Estimates, from a fitted model

For each compound: ML-estimated band gap [eV]; ML-estimated bulk modulus B [GPa]; ML-estimated melting point [K]; ML-estimated enthalpy of formation ΔH_f [eV atom⁻¹]; ML-estimated average volume per atom [Å³ per atom]
Sb0.84Ir0.9Se0.81O0.19 1.0 151 1700 -0.57 18.98
RbInS3O8 4.6 21.0 780 -1.62 15.97
EuSrTi2O6 2.0 175 2100 -3.46 12.01
Cl5.94I0.06Rb3Sc 5.1 16.8 990 -2.35 32.2
ScAg(HfTe3)2 0.25 40.4 1500 -0.95 28.7
La2CuP2O9 3.4 87 1700 -2.97 13.28
CsCd4Ga5Se12 2.3 31.7 1200 -0.80 27.0
In0.06Ga0.94AgTe2 1.3 40.6 1000 -0.32 29.8
AlCu2Ag3Se4S 1.2 59 1100 -0.39 20.9
Lu0.86Tm0.14VO4 3.7 144 2000 -3.14 12.90
NaYbTe2 1.5 35.6 1400 -1.42 30.5
SnInPSe 0.65 39.8 1000 -0.39 25.8
Cs1.2Rb0.8OsBr6 1.5 11.2 720 -1.14 34.1
La0.39Y0.61H3 2.3 74 1300 -0.62 10.26
Bi2.4La1.6Ge3O12 3.6 95 1500 -2.16 14.38
Sr2FeIO3 2.0 69 1600 -2.47 18.06
MgCu1.4Ag0.6SiS4 3.2 81 1300 -0.87 19.46
KMgBr3 6.2 20.7 790 -1.94 29.1
Hf2SN2 3.1 179 2700 -1.99 14.17
Cs2ZnF4 7.5 28.9 870 -2.91 20.2
NdMgPO 2.2 94 2100 -2.33 18.32
Sb2Te1.41Se1.59 0.37 41.9 900 -0.20 29.3
La3InCuSe7 1.8 53 1500 -1.64 26.1
Sm2MnZnO6 2.2 174 1800 -2.91 11.43